Output of a DFT surrogate for known or invented materials (not simulated directly):

[ML-r2SCAN+rVV10] glassy Ge-Sb-Te-Se (28 at.% Sb, 26 at.% Te and 5 at.% Se, balance Ge) (remark: a learned potential made the glass): elastic modulus (E) = 34.9 GPa
[ML-r2SCAN+rVV10] Cs2AgCl2F2 in Cmce: formation energy per atom = -2.00 eV/atom
[an ML model of a learned potential] glassy Se-As-Ge-Si (27 at.% As, 20 at.% Ge and 9 at.% Si, balance Se): density = 4.15 g/cm3
[ML-r2SCAN+rVV10] C2H3N3O5SZn2 in #62: electron effective mass = 4.6 m₀
[ML-r2SCAN meta-GGA] Hf5Ga3 deposited on GaP(001): γ_int = -0.07 J m-2
[ML-HSE06+SOC] CdTe0.125S0.875/Ga0.1875Al0.8125As heterojunction on GaAs(001) (remark: this method failed a lab check): conduction band offset (second layer relative to the first layer) = 0.96 eV
[ML-r2SCAN with hybrid band edges] Al0.8In0.2O1.29N0.14/GaN insulator-semiconductor interface (remark: a learned potential made the glass; this method failed a lab check): conduction band discontinuity (insulator relative to the semiconductor) = 0.66 eV
[ML-r2SCAN+rVV10] glassy S-Ge-As (31 at.% Ge and 29 at.% As, balance S) (remark: a learned potential made the glass): density = 3.77 g/cm3
[ML-r2SCAN+rVV10] C5H4OCu3 in #14: hole eff. mass = 2.53 m₀
[an ML model of a learned potential] amorphous Se81Y19 oxide: density = 3.84 g/cm3
[ML-HSE06 hybrid DFT] ordered Ga0.5Al0.5P in #115, magnesium-on-gallium substitution (remark: further charges may be stable): (−/0) CTL above the VBM = 0.04 eV
[ML-r2SCAN meta-GGA] CsAg3S2 in Pbcn: electron effective mass = 0.37 m₀
[ML-r2SCAN meta-GGA] amorphous Fe63Si37 oxide (remark: a learned potential made the glass): static k value = 8.7
[ML-r2SCAN+rVV10] glassy Sc-La-Hf-O (cation ratio Sc:La:Hf = 61:24:15) (remark: a learned potential made the glass): density = 5.51 g/cm3
[ML-r2SCAN meta-GGA] GeTeSe in #15, temperature: 300: κL (avg., isotopically pure, 300 K, r2SCAN-BTE) = 1.03 W m-1 K-1
[ML-DFT (PBEsol)] CNi6In in #123: estimated band-gap energy = 0.00 eV
[ML-HSE06 hybrid DFT] CuSbOSe in #26: estimated band-gap energy = 1.31 eV
[ML-r2SCAN meta-GGA] In2BiTe in #65: estimated band-gap energy = 0.00 eV
[ML-r2SCAN meta-GGA] PdGe3Te4 in #44, (110) surface plane: surface formation energy = 0.22 J m-2
[ML-r2SCAN+rVV10] AgGaGeSe4 in #82: rigidity modulus = 18.5 GPa
[ML-r2SCAN and HSE06] Rb3Li2LaNb2Mo2O15 in #87: low-frequency dielectric constant = 19.7
[ML-r2SCAN meta-GGA] LiZn3Ga in #63 (remark: without LO-TO splitting): highest-frequency Γ mode without LO–TO splitting = 332 cm⁻¹
[ML-r2SCAN meta-GGA] antiperovskite Ho3AlC: bulk modulus B = 86 GPa
[an ML model of a learned potential] glassy Si31.4Y4.6Sc2.3O38.9N22.8: density = 3.02 g/cm3